Surrogate-model predictions

hafnium dioxide [Pca21], Be–Sn complex (Be_Hf–Sn_Hf) by ML-estimated HSE → binding energy (positive if they attract) (Be_Hf(-2) + Sn_Hf(-2) → Be_Hf–Sn_Hf(-4)) 0 eV
3C-carborundum, Cl–Cr complex (Cl_C–Cr_i) by ML-predicted HSE → binding energy (positive if they attract) (Cl_C(+3) + Cr_i(+2) → Cl_C–Cr_i(+5)) -2.38 eV
c-elemental silicon, Pd–O complex (Pd_Si–O_i) by ML-HSE → binding energy (positive if they attract) (Fermi level at the valence band's top) 0.31 eV
alpha-gallium(III) nitride, La–Li complex (La_Ga–Li_Ga) by ML-HSE → binding energy (positive if they attract) (Fermi level at the conduction band's bottom) 0.28 eV